silver metasilicate (Ag2SiO3) in C2/c (temp. 300 K) was studied in ML-r2SCAN meta-GGA, where its isotope-pure lattice thermal conductivity (LTC) equals 1.4 W/mK.
The barium–calcium anti-site defect pair in Ca11Ba in I4/mcm (charge: 0) was studied in ML-r2SCAN meta-GGA, where its energy cost of swapping two nearby atoms equals -0.1 eV.
amorphous 60.3TiO2·28.2Ta2O5·11.5SiO2 was studied in ML-r2SCAN+rVV10 (remark: a learned potential made the glass), where its elastic modulus (E) equals 97 GPa.
Al2SnO4 in I4_1/amd was studied in ML-r2SCAN+U, with HSE06's ε∞, where its static dielectric constant ε0 equals 13.
Within ML-r2SCAN+U, Fe2O9Se2 (11-2) in C2/m (from the bulk band edges) is found to have an ionization energy of 8.3 eV.
Within ML-r2SCAN+U and HSE06, In2NiGeO6 in Pna2_1 is found to have an electronic dielectric constant of 4.0.
Be2Fe5Ta in P4/mmm was studied in ML-r2SCAN meta-GGA, where its formation enthalpy equals 0.0 eV/atom.
Within ML-r2SCAN+U, TaEu2CeO6 in P2_1/c is found to have a formation enthalpy of -3.5 eV/atom.
Ba2MoTa8Hf (031) in Cccm was studied in ML-r2SCAN meta-GGA, where its workfunction equals 2.8 eV.
Within ML-r2SCAN meta-GGA, Ti6MoIr in P-6m2 is found to have a Drude plasma frequency of 2.9 eV.
Within ML-r2SCAN+rVV10 with HSE06 band edges, a RuAl (100) contact on Ba2NF (0001) (remark: this method failed a lab check) is found to have a Schottky barrier height for electrons of 1.3 eV.
Within ML-r2SCAN meta-GGA, a dilute Cu impurity in alpha-chromium is found to have a solution energy relative to the elemental solute of 0.9 eV.
P42/mnm IrO2(110) on P-3m1 TiS2(0001) was studied in ML-r2SCAN+rVV10 with HSE06 band edges (remark: this method failed a lab check), where its Schottky barrier height for electrons equals 0.3 eV.
Within ML-r2SCAN meta-GGA, the (01-12) surface of Tb6ZrSi2 in R-3m is found to have a workfunction of 3.1 eV.
Within ML-r2SCAN+rVV10 with HSE06 band edges, an Ag2BaSnS4 (001)/ScAlN2 (010) [wurtzite (10-10)] stack, coincidence cell 2 is found to have a VBM of Ag2BaSnS4 relative to ScAlN2 of 1.0 eV.
BAs (001) contacted by YGa was studied in ML-r2SCAN with HSE06 band edges (remark: this method failed a lab check), where its Schottky barrier height for electrons equals 1.1 eV.
La3Co4Sn4 in Immm was studied in ML-r2SCAN meta-GGA, where its ρ(300 K) equals 131 μΩ cm.
Within ML-r2SCAN meta-GGA, Pd4Sc3Sr2 in Cmce is found to have a Drude plasma frequency of 2.5 eV.
Within ML-r2SCAN meta-GGA, Ge2Pt3Pb6Au4 in C2/c is found to have a ρ(300 K) of 51 μΩ cm.
AuLi3O3 in P4_2/mnm was studied in ML-r2SCAN meta-GGA, where its static dielectric constant ε0 equals 9.
Within ML-r2SCAN meta-GGA, Ga3Ra3As5 (100) in C2/c is found to have an ionization energy of 3.2 eV.
Ir3La on amorphous HfO2 with 7 O/nm² between them was studied in ML-r2SCAN meta-GGA (remark: a learned potential made the glass; this method failed a lab check), where its effective work function equals 4.5 eV.
Ti6HfSb3Te7S in Pmm2 was studied in ML-r2SCAN meta-GGA, where its incompressibility equals 72 GPa.
Within ML-r2SCAN, quasi-harmonic to first order, TaRe4Si in Pmm2 is found to have an αV/3 at room temperature (r2SCAN) of 5 ppm/°C.
Within ML-DFT-LDA, In5RhBa (001) in P4/mmm is found to have a surface energy γ of 0.7 J/m².
A neutral Te vacancy in CdAlSbTe in R3m (Te-rich) was studied in ML-r2SCAN meta-GGA, where its formation energy E_f equals 2.5 eV.
Cu28Si2NiPt in Amm2 was studied in ML-r2SCAN meta-GGA, where its estimated bandgap equals 0.0 eV.
Within ML-r2SCAN meta-GGA, Sn3Nb4 in I4/mmm is found to have an incompressibility of 139 GPa.
Within ML-r2SCAN with HSE06 band edges, a Be-for-B substitution in scandium borate (ScBO3) in R-3c (remark: further charges may be stable) is found to have a (0/-1) CTL above the VBM of 1.4 eV.
Ga2O3 (100) (β-gallia type) covered by RuAl (110) was studied in ML-r2SCAN+rVV10 (remark: this method failed a lab check), where its ideal work of separation equals 1.0 J/m².
Within ML-HSE06 + spin-orbit coupling, the CdxMg1−xSe (x = 0.9375)/In0.9375Ga0.0625As0.875P0.125 interface on InP(001) (remark: this method failed a lab check) is found to have a VBM of Cd0.9375Mg0.0625Se relative to In0.9375Ga0.0625As0.875P0.125 of -0.8 eV.
Within ML-r2SCAN meta-GGA, ZnIr5Ti6 (110) in C2/m is found to have a surface energy γ of 2.2 J/m².